Predictions of a model fitted to DFT for possibly hypothetical materials

formula, functional, remark, result
"junction between β-(InxGa1−x)2O3 (x = 0.125) and β-(AlxIn1−x)2O3 (x = 0.75), strained to β-Al0.5In0.25Ga1.25O3 (010)", an ML model of a dielectric-dependent hybrid + SOC, this method failed a lab check, valence band discontinuity ΔEv (positive if higher in β-In0.25Ga1.75O3) 0.20 eV
"junction between PbTiO3 and AgTaO3, strained to BaHf0.25Ti0.75O3 (001)", an ML model of a dielectric-dependent hybrid + SOC, this method failed a lab check, valence band discontinuity ΔEv (positive if higher in PbTiO3) 0.52 eV
"junction between SrZrO3 and BiAlxY1−xO3 (x = 0.5), strained to BaTiO3 (001)", an ML model of a dielectric-dependent hybrid + SOC, this method failed a lab check, valence band discontinuity ΔEv (positive if higher in SrZrO3) -1.02 eV
K0.5Na0.5Ta0.75Nb0.25O3/SrZrO3 on KTa0.5Nb0.5O3(001), an ML model of a dielectric-dependent hybrid + SOC, this method failed a lab check, valence band discontinuity ΔEv (positive if higher in K0.5Na0.5Ta0.75Nb0.25O3) 0.35 eV
"junction between Sr0.5Pb0.5Zr0.75Hf0.25O3 and PbSnO3, strained to Ba0.5Pb0.5SnO3 (001)", an ML model of a dielectric-dependent hybrid + SOC, this method failed a lab check, valence band discontinuity ΔEv (positive if higher in Sr0.5Pb0.5Zr0.75Hf0.25O3) 0.27 eV
"junction between PbZrxHf1−xO3 (x = 0.5) and LaScxIn1−xO3 (x = 0.5), strained to Ba0.5Pb0.5TiO3 (001)", an ML model of a dielectric-dependent hybrid + SOC, this method failed a lab check, valence band discontinuity ΔEv (positive if higher in PbZr0.5Hf0.5O3) 0.80 eV
CaSnO3/YScO3 on La0.5Y0.5ScO3(001), an ML model of a dielectric-dependent hybrid + SOC, this method failed a lab check, valence band discontinuity ΔEv (positive if higher in CaSnO3) -0.93 eV
"junction between NaSbO3 and CaSnO3, strained to BaTiO3 (001)", an ML model of a dielectric-dependent hybrid + SOC, this method failed a lab check, valence band discontinuity ΔEv (positive if higher in NaSbO3) 0.13 eV
β-Al0.5In0.5GaO3/β-AlIn0.5Ga0.5O3 on β-AlIn0.25Ga0.75O3(−201), an ML model of a dielectric-dependent hybrid + SOC, this method failed a lab check, valence band discontinuity ΔEv (positive if higher in β-Al0.5In0.5GaO3) 0.19 eV
β-AlGaO3/β-Al0.5In0.25Ga1.25O3 on β-AlIn0.25Ga0.75O3(010), an ML model of a dielectric-dependent hybrid + SOC, this method failed a lab check, valence band discontinuity ΔEv (positive if higher in β-AlGaO3) -0.12 eV
"junction between AgNbO3 and KxNa1−xTaO3 (x = 0.5), strained to LaScO3 (001)", an ML model of a dielectric-dependent hybrid + SOC, this method failed a lab check, valence band discontinuity ΔEv (positive if higher in AgNbO3) 0.74 eV
"junction between β-AlInxGa1−xO3 (x = 0.5) and β-Al1.25In0.25Ga0.5O3, strained to β-AlGaO3 (010)", an ML model of a dielectric-dependent hybrid + SOC, this method failed a lab check, valence band discontinuity ΔEv (positive if higher in β-AlIn0.5Ga0.5O3) 0.15 eV
NaSbO3/LaAlO3 on RbSbO3(001), an ML model of a dielectric-dependent hybrid + SOC, this method failed a lab check, valence band discontinuity ΔEv (positive if higher in NaSbO3) -0.65 eV
"junction between β-AlxIn1−xGaO3 (x = 0.75) and β-Al0.75Sc0.5Ga0.75O3, strained to β-Al0.5In0.5GaO3 (010)", an ML model of a dielectric-dependent hybrid + SOC, this method failed a lab check, valence band discontinuity ΔEv (positive if higher in β-Al0.75In0.25GaO3) 0.00 eV
"junction between La0.5Y0.5Al0.25Sc0.75O3 and LaScO3, strained to KTaO3 (001)", an ML model of a dielectric-dependent hybrid + SOC, this method failed a lab check, valence band discontinuity ΔEv (positive if higher in La0.5Y0.5Al0.25Sc0.75O3) -0.04 eV
"junction between CaHfO3 and KSbO3, strained to NdScO3 (001)", an ML model of a dielectric-dependent hybrid + SOC, this method failed a lab check, valence band discontinuity ΔEv (positive if higher in CaHfO3) -0.02 eV
"junction between CaSnO3 and SrxPb1−xSnO3 (x = 0.5), strained to Ba0.5Pb0.5SnO3 (001)", an ML model of a dielectric-dependent hybrid + SOC, this method failed a lab check, valence band discontinuity ΔEv (positive if higher in CaSnO3) -1.05 eV
"junction between β-Al1.25In0.25Ga0.5O3 and β-(AlxGa1−x)2O3 (x = 0.375), strained to β-AlGaO3 (010)", an ML model of a dielectric-dependent hybrid + SOC, this method failed a lab check, valence band discontinuity ΔEv (positive if higher in β-Al1.25In0.25Ga0.5O3) -0.15 eV
β-AlGaO3/β-Al1.5Ga0.5O3 on β-Ga2O3(−201), an ML model of a dielectric-dependent hybrid + SOC, this method failed a lab check, valence band discontinuity ΔEv (positive if higher in β-AlGaO3) 0.18 eV
"junction between BaHfxGe1−xO3 (x = 0.5) and CaHfxSn1−xO3 (x = 0.5), strained to Ba0.5Ca0.5Zr0.5Hf0.5O3 (001)", an ML model of a dielectric-dependent hybrid + SOC, this method failed a lab check, valence band discontinuity ΔEv (positive if higher in BaHf0.5Ge0.5O3) 0.36 eV
"junction between β-Al1.25In0.5Ga0.25O3 and β-Al0.5In0.25Ga1.25O3, strained to β-AlGaO3 (010)", an ML model of a dielectric-dependent hybrid + SOC, this method failed a lab check, valence band discontinuity ΔEv (positive if higher in β-Al1.25In0.5Ga0.25O3) -0.22 eV
"junction between PbZrO3 and KTaO3, strained to PbHfO3 (001)", an ML model of a dielectric-dependent hybrid + SOC, this method failed a lab check, valence band discontinuity ΔEv (positive if higher in PbZrO3) 0.72 eV
Ba0.5Pb0.5TiO3/NaNbO3 on SrTiO3(001), an ML model of a dielectric-dependent hybrid + SOC, this method failed a lab check, valence band discontinuity ΔEv (positive if higher in Ba0.5Pb0.5TiO3) 1.15 eV
"junction between LaInO3 and SrZrO3, strained to LaInO3 (001)", an ML model of a dielectric-dependent hybrid + SOC, this method failed a lab check, valence band discontinuity ΔEv (positive if higher in LaInO3) 0.65 eV
"junction between NaSbO3 and BaHfxGe1−xO3 (x = 0.25), strained to SrTiO3 (001)", an ML model of a dielectric-dependent hybrid + SOC, this method failed a lab check, valence band discontinuity ΔEv (positive if higher in NaSbO3) -0.84 eV
"junction between β-AlGaO3 and β-Ga2O3, strained to β-Al0.5In0.5GaO3 (−201)", an ML model of a dielectric-dependent hybrid + SOC, this method failed a lab check, valence band discontinuity ΔEv (positive if higher in β-AlGaO3) -0.14 eV
"junction between SrSnO3 and SrTixGe1−xO3 (x = 0.75), strained to SrHf0.75Ti0.25O3 (001)", an ML model of a dielectric-dependent hybrid + SOC, this method failed a lab check, valence band discontinuity ΔEv (positive if higher in SrSnO3) -0.98 eV
AgNbO3/KTa0.5Nb0.5O3 on SrTiO3(001), an ML model of a dielectric-dependent hybrid + SOC, this method failed a lab check, valence band discontinuity ΔEv (positive if higher in AgNbO3) 0.97 eV
"junction between β-Al1.25In0.5Ga0.25O3 and β-Al0.25In0.25Ga1.5O3, strained to β-Al0.5Ga1.5O3 (001)", an ML model of a dielectric-dependent hybrid + SOC, this method failed a lab check, valence band discontinuity ΔEv (positive if higher in β-Al1.25In0.5Ga0.25O3) -0.10 eV
"junction between CaxPb1−xHfO3 (x = 0.5) and BiYO3, strained to Ca0.5Pb0.5HfO3 (001)", an ML model of a dielectric-dependent hybrid + SOC, this method failed a lab check, valence band discontinuity ΔEv (positive if higher in Ca0.5Pb0.5HfO3) -0.08 eV
"junction between BiAlxLu1−xO3 (x = 0.25) and LaYO3, strained to Ba0.5Pb0.5TiO3 (001)", an ML model of a dielectric-dependent hybrid + SOC, this method failed a lab check, valence band discontinuity ΔEv (positive if higher in BiAl0.25Lu0.75O3) 0.83 eV
"junction between KTaxNb1−xO3 (x = 0.5) and YAlxSc1−xO3 (x = 0.75), strained to KTaO3 (001)", an ML model of a dielectric-dependent hybrid + SOC, this method failed a lab check, valence band discontinuity ΔEv (positive if higher in KTa0.5Nb0.5O3) 0.15 eV